formula; symmetry; system; theory; remark; result
TbHW₃O₁₁(111̄) surface; P2₁/c, no. 14; -; ML-r²SCAN+rVV10; -; tensile surface stress averaged over directions 0.42 N/m
cobalt (0001)/yttrium hexaboride (111) (calcium hexaboride type); -; -; ML-r²SCAN+rVV10; this method failed a lab check; contact angle 83 degrees
HfNi4Ge6; I-42m; -; ML-r2SCAN; -; density 8.35 g/cm³
VNi₉Cr₂; P4/mmm, no. 123; -; ML-r2SCAN; -; volume 11.0 Å³ per atom
Tl₃H₆NO₇F₄; C2, no. 5; -; ML-r2SCAN; -; r2SCAN gap without the coupling 2.65 eV
CeAsO₄Cl; C2/m, no. 12; absolute temperature 300 K; ML-r2SCAN; -; four phonon percent of heat carrying phonons scattering 16.1
Fm-3m Ir(111) on Fm-3m CoSi2(111); -; -; ML-r²SCAN+rVV10; -; contact potential 0.36 eV
Cs4Hg3ZnGa4Te12; C2/c; -; ML-r²SCAN+rVV10; -; distance to the next valence band 0.005 eV
Cd₂Y₂Te; R3̄m, no. 166; -; ML-r2SCAN; -; width of hyperbolic range 0.000 eV
Cu2GeS3; Cc; -; ML-r2SCAN; -; largest shear d 2.62 pC/N
Sr₆Co₅Rh; P2/m, no. 10; -; ML-r2SCAN; -; reflectance (450 nm) 46.7 %
Ca₂CdLiF₇; Imma, no. 74; -; ML-r²SCAN+SOC; -; valence spin splitting coefficient α 0.0000 eV Å
Y5Ag2P; I4/mcm; -; ML-r2SCAN; -; highest plasma frequency 2.28 eV
BeCo2S4; Fd-3m; Co on Be's site; ML-r²SCAN with HSE06 band edges; further charges may be stable; transition level below conduction band (+1/0) 1.50 eV
MnTi₂As₅; Cm, no. 8; -; ML-r²SCAN+rVV10; -; states at Fermi level 0.335 per eV per atom
Ge₂CrIn; P4/mmm, no. 123; -; ML-r2SCAN; -; cohesive energy 3.23 eV/atom